Approximate values from a learned model for real and hypothetical materials:

1. glassy silicon zirconium boron oxynitride (Si0.79Zr0.12B0.09O1.521N0.29): ML-r2SCAN meta-GGA (remark: a learned potential made the glass) total dielectric constant (electronic + ionic) 5.47
2. Ge0.875Sn0.125/Ge0.96875Sn0.03125 heterojunction, strained to Ge (110): ML-HSE06 + spin-orbit coupling (remark: this method failed a lab check) CBO (Ge0.96875Sn0.03125 − Ge0.875Sn0.125) 0.12 eV